Machine-learning estimates, not calculations

When YGa2(0001)/CsAu(110) is calculated with surrogate r2SCAN+rVV10 (remark: this method failed a lab check: work of separation), the W_sep is 1.29 J/m2.

When VB2(10-11)/Ca3WO6(10-1) is calculated with surrogate r2SCAN+rVV10 (remark: this method failed a lab check: work of separation), the W_sep is 1.25 J/m2.

We ran surrogate r2SCAN+rVV10 on MgBe2N2(0001)/SiO2(101) [P41212] and found that its W_sep is 2.05 J/m2.

We ran surrogate r2SCAN+rVV10 on R-3m KSmS2(10-11) on I-42m Cu2ZnGeS4(110) and found that its W_sep is 0.6 J/m2.

When Cmcm ZrSi2(010) on Im-3m V(100) is calculated with surrogate r2SCAN+rVV10, the W_sep is 4.8 J/m2.

When KErS2(0001)/RbDyO2(10-14) is calculated with surrogate r2SCAN+rVV10, the W_sep is 0.47 J/m2.

We ran surrogate r2SCAN+rVV10 on Mg2SiO4(100)/Li3N(11-20) and found that its W_sep is 1.44 J/m2.

We ran surrogate r2SCAN+rVV10 on P42/mnm MoO2(100) on I-42m Cu2ZnGeSe4(101) (remark: this method failed a lab check: work of separation) and found that its W_sep is 0.32 J/m2.

We ran surrogate r2SCAN+rVV10 on Hf2Si(001)/IrO2(110) and found that its W_sep is 5.77 J/m2.

When Ir3Si4(100)/Ag(110) is calculated with surrogate r2SCAN+rVV10, the W_sep is 2.05 J/m2.

We ran surrogate r2SCAN+rVV10 on Ru(10-10)/Ca3BN3(110) (remark: this method failed a lab check: work of separation) and found that its W_sep is 2.59 J/m2.

When HfSi2(010)/BaAu2P4(001) is calculated with surrogate r2SCAN+rVV10 (remark: this method failed a lab check: work of separation), the W_sep is 2.55 J/m2.

We ran surrogate r2SCAN+rVV10 on CuPd(110) on ZrN(110) (rock salt structure) (remark: this method has passed no lab check, and failed one on pairs that react) and found that its W_sep is 3.36 J/m2.

We ran surrogate r2SCAN+rVV10 on TaN(10-10) [P-6m2]/Li2AgSb(100) (remark: this method failed a lab check: work of separation) and found that its W_sep is 1.35 J/m2.

When MoN(10-11)/PtGe2(010) is calculated with surrogate r2SCAN+rVV10, the W_sep is 2.23 J/m2.

We ran surrogate r2SCAN+rVV10 on Na(110)/ThRh3(111) and found that its W_sep is 1.4 J/m2.